Machine-learned estimates follow: all values approximate what the named method would give, and none is a calculation or measurement. Some random noise has been added.

When the defect formed when a vacant O site captures W at an interstitial site in orthorhombic Si2N2O is treated with estimated HSE06, the neutral-pair binding energy is about 3.4 eV.
Checked the estimated r2SCAN+rVV10 relaxed interfacial work of separation for Al(111) on ZrSi(210) (FeB structure) with S at a coverage of 0.31 ML where the two meet (remark: this method has passed no lab check, and failed one on pairs that react) and got 1.1 J/m².
The relaxed separation energy per unit area that estimated r2SCAN+rVV10 assigns to the Sb(0001)/A-type sesquioxide-type La2O3(0001) interface with H at 6.7 atoms per nm² (remark: this method failed a lab check: a work of adhesion's change between two substrates) is 0.3 J/m².
Estimated binding energy (cost of moving the two defects far apart, all species neutral) for substitutional As on the Se site with Si occupying one Zn site as its nearest neighbour in zinc-blende ZnSe (estimated HSE06): about 2.85 eV.
Next is bixbyite-type Y2O3(110) covered first with a sheet density of 1.1e15 B atoms per cm² and then with Ir(001) (remark: not checked against measurements), where estimated r2SCAN puts the relaxed work of separation (cost per unit area of detaching the film, with the impurity on the more favourable face) at about 1.7 J/m².
